A fitted model's guesses.

[ML-r2SCAN+rVV10] tungsten disulfide (0001) on calcium magnesium nitride (0001) (remark: this method failed a lab check): work of separation = 0.56 J/m²
[ML-r2SCANh] TaSbO4 (Pna21, No. 33): energy of formation = -2.42 eV/atom
[ML-r2SCAN+rVV10 with HSE06 band edges] silver molybdate (110) covered by BaMg2P2(10-11): valence offset (film less substrate) = 1.50 eV
[an ML model of the study of a defect (r2SCAN, against HSE06's band edges, with one trapped carrier's self-interaction removed)] CaAl2As2O7 (R32), Cu on Al's site (remark: further charges may be stable): defect's formation energy in mid-gap, under the growth that favours it = 1.47 eV